In place of calculations or measurements, all entries below give a machine-learned model's estimate of what the named method would yield. Some random noise has been added.

With surrogate r2SCAN, the segregation energy (energy change on moving the dopant from inside the semiconductor to its most stable interface site) for beryllium occupying one Si site at the plane of contact between Cr3Si and Si(001) (remark: an idealized interface) is -2.56 eV.
The surrogate HSE06 result for the pairing energy (neutral pair from neutral constituents, isolated defects minus complex) of the complex formed by tantalum at an interstitial site and tungsten at an interstitial site in zinc-blende ZnSe (F4̄3m) is 2.8 eV.
Modelling a complex of a substitutional Te dopant and Ta in an interstitial position in diamond-cubic germanium with surrogate HSE06, one finds that the complex binding energy for neutral defects (isolated defects minus complex) is 0.7 eV.
According to surrogate HSE06, the Eb (neutral pair from neutral constituents, isolated defects minus complex) for the Hf_i–Cr_Si complex in diamond cubic silicon equals 2.3 eV.
With surrogate HSE06, the association energy (> 0 is attractive) for neutral pair from neutral constituents for F on As's site next to interstitial Pt in cubic BAs (F-43m) is 3.70 eV.
Surrogate HSE06 attachment energy (one extra neutral interstitial joining a neutral cluster, positive if bound) for a single hydrogen interstitial added to the dopant-decorated vacancy Mg3V in Si: about 2.1 eV.
System: a vacancy decorated with two N on adjacent substitutional sites in diamond cubic Si (Fd-3m) after capturing a single tungsten interstitial; functional: surrogate HSE06; interstitial detachment energy (cost of moving the added interstitial far from the cluster, all species neutral): 2.2 eV.
If surrogate r2SCAN is used for Ba(110) in contact with Sc2O3(110) across an interface containing boron at an areal density of 5.1 nm^-2 (remark: not checked against measurements), the resulting relaxed separation work is 0.7 J/m^2.
For In(101) in contact with baddeleyite-structured ZrO2(111) across an interface containing a sheet density of 9.4e14 fluorine atoms per cm² (remark: this method failed a lab check: a work of adhesion's change between two substrates), the relaxed adhesion energy (work per area to split the interface, minimized over which surface keeps the impurity) at the surrogate r²SCAN+rVV10 level of theory is about 1.50 J/m^2.
If surrogate HSE06 is used for Nb on Zn's site next to Ta on Zn's site in wurtzite ZnO (P63mc), the resulting pair binding energy (positive means attraction) for neutral defects is -0.2 eV.
Property: Eb for neutral pair from neutral constituents (positive means attraction); system: an Au atom occupying a Si lattice site adjacent to an interstitial S atom (Au_Si–S_i) in zinc-blende Si0.5Ge0.5 (an ordered alloy); surrogate HSE06 value: 1.0 eV.
We consider the Mo(110)/baddeleyite-structured HfO2(111) stack with fluorine at a dose of 2.1e14 cm^-2 between the layers (remark: not checked against measurements), for which the surrogate r2SCAN interfacial work of separation (both surfaces relaxed, impurity retained by the one that binds it more strongly) is 1.3 J/m^2.
Estimated relaxed work of adhesion for Sn(100) on Li3PO4(110) with 1.4e15 atoms/cm² of silicon trapped beneath the film (remark: this method failed a lab check: a work of adhesion's change between two substrates) (surrogate r²SCAN+rVV10): about 0.20 J/m^2.
The surrogate HSE06 result for the binding energy (isolated defects minus complex) for neutral defects of an antimony dopant on an indium site adjacent to an antimony dopant on an oxygen site in InGaZnO₄ (P2/m, #10, ordered mixed crystal) is about 1.4 eV.
Applied to Pb(111) on Nb-ended NbB2(0001) with 4.0 atoms/nm² of boron trapped beneath the film (remark: this method has passed no lab check, and failed one on pairs that react), surrogate r²SCAN+rVV10 gives the relaxed film-substrate work of separation as 2.66 J/m^2.
Checked the surrogate r2SCAN relaxed separation work for Hf-ended SrHfO3(101) coated with Rh(111), with 9.0e14 sulfur atoms per square centimetre at the boundary (remark: not checked against measurements) and got 0.45 J/m^2.
We consider V(110) in contact with LiTaO3(10-10) across an interface containing 1.2e15 atoms/cm² of boron (remark: this method failed a lab check: a work of adhesion's change between two substrates), for which the surrogate r²SCAN+rVV10 relaxed film-substrate work of separation is about 1.4 J/m^2.
